Estimates, from a fitted model

For each compound: ML-estimated lattice parameter c [Å]; ML-estimated Debye temperature θ_D [K]
RbPF₆ [R3̄, no. 148]: 8.07 199
Ba0.34K0.66Fe2As2 [I4/mmm]: 15.01 267
Ga₃Ba₁₇O₇ [P4₂/ncm, no. 138]: 11.97 139
Mn₉SrO₄ [I4/mcm, no. 140]: 8.16 394
Cu₃Se [R3̄c, no. 167]: 10.12 240
CuMnGe [P6₃mc, no. 186]: 5.96 325
AgBeNdP₂ [P3̄m1, no. 164]: 6.77 344
Ga₂BeH₈ [I4₁cd, no. 110]: 6.83 269